crystalline NbZrN2/amorphous Al2O3, with 2 O/nm² at the interface by ML-DFT (r2SCAN) (remark: a learned potential made the glass) => work of adhesion Wad for rigid separation 3.45 J/m^2
(110)-oriented Cr2Si3O12 surface in #15 by ML-DFT (r2SCAN) => VBM depth below vacuum 8.28 eV
AuPb2/Si(110) Schottky junction, with interfacial Sb by ML-DFT (r2SCAN) => areal energy density of the interface 0.74 J/m^2
GdHf7O15F in #1 by ML-r²SCANh => electronic dielectric constant 4.17